Rough figures, taken from calculations and perturbed at random.

Property: complex binding energy for neutral pair from neutral constituents (energy cost of separating the pair); system: interstitial O next to interstitial O in beta-Si3N4 (P63/m) (remark: O_i–O_i can rearrange into a lower defect); approximate HSE value: 1.41 eV.
This section concerns palladium diffusing interstitially in θ-aluminium oxide (C2/m, q = +2), whose upper bound on the 3D migration barrier in approximate r²SCAN is about 1.96 eV.
Note that the approximate PBE0 ε(+1/0) − E<sub>v</sub> for the hydrogen–titanium complex (H<sub>i</sub>–Ti<sub>Al</sub>) in α-aluminium oxide is about 4.91 eV.
Result for the indium–germanium complex (In<sub>Ga</sub>–Ge<sub>Ga</sub>) in wurtzite gallium(III) nitride (P6<sub>3</sub>mc), approximate HSE level, complex binding energy for neutral pair from neutral constituents (energy cost of separating the pair): 0.43 eV.
For the nitrogen–hafnium complex (N<sub>O</sub>–Hf<sub>Y</sub>) in C-type yttrium(III) oxide, the ε(+3/+1) − E<sub>v</sub> expected from approximate r²SCAN is about 0.19 eV.
As for the zirconium–silicon complex (Zr<sub>La</sub>–Si<sub>La</sub>) in hexagonal lanthanum(III) oxide (remark: the host may rearrange around Si_La–Zr_La(+3)), the ε(+3/+2) − E<sub>v</sub> with approximate HSE comes out at -0.37 eV.
Estimated complex binding energy for (N<sub>O</sub>-H<sub>i</sub>)<sup>••••••</sup> from N<sub>O</sub><sup>•••••</sup> + H<sub>i</sub><sup>•</sup> (energy cost of separating the pair) for the hydrogen–nitrogen complex (H<sub>i</sub>–N<sub>O</sub>) in anatase titania (I4<sub>1</sub>/amd) (remark: N_O–H_i(+6) may not be converged) (approximate r²SCAN): -0.2 eV.
For reference, the approximate r2SCAN+rVV10 unrelaxed W<sub>sep</sub> for monolayer InSe on Ti3C2Cl2 is 0.40 J/m2.
Property: lowest site segregation energy ΔE<sub>seg</sub>; system: the Ta host with Te solute at T = 600 K; approximate r²SCAN value: -0.50 eV.
The approximate HSE metastable E<sub>c</sub> − ε(0/-1) for the nitrogen–nitrogen complex (N<sub>O</sub>–N<sub>O</sub>) in zircon-type hafnium orthosilicate is 3.41 eV.
With the approximate r2SCAN+rVV10 with HSE06 band edges functional, the VBO (SiC − MgTi<sub>2</sub>O<sub>5</sub>) for the 4H SiC(11-20)/MgTi<sub>2</sub>O<sub>5</sub>(110) heterojunction works out to about 2.7 eV.
Method: approximate r²SCAN; property: complex binding energy for (V<sub>S</sub>-H<sub>i</sub>)<sup>•</sup> from V<sub>S</sub><sup>×</sup> + H<sub>i</sub><sup>•</sup> (energy cost of separating the pair); structure: a vacancy of S next to interstitial H in zinc-blende ZnS (F-43m); value: 2.25 eV.
Using approximate r²SCAN, we find that the highest solute-jump saddle-point energy E<sub>sp</sub> for Si migration by the vacancy mechanism in GaP (F-43m, zinc-blende, on Ga's site, paired with a vacancy of Ga, charge -2) is 2.46 eV.
For the complex binding energy for (Hf<sub>Zr</sub>-N<sub>O</sub>)<sup>••</sup> from Hf<sub>Zr</sub><sup>×</sup> + N<sub>O</sub><sup>••</sup> (energy cost of separating the pair) for the nitrogen–hafnium complex (N<sub>O</sub>–Hf<sub>Zr</sub>) in monoclinic zirconium oxide (P2<sub>1</sub>/c), the approximate PBE0 value is about -0.17 eV.
Property: shift in band alignment of Si<sub>0.5</sub>Ge<sub>0.5</sub> with respect to silicon; system: carbon occupying Ge or Si lattice sites at the interface of Si<sub>0.5</sub>Ge<sub>0.5</sub> on (001)-oriented silicon (1.69×10¹⁴ atoms/cm²) (remark: the alloy is an ordered stand-in); approximate HSE value: about 0.00 eV.
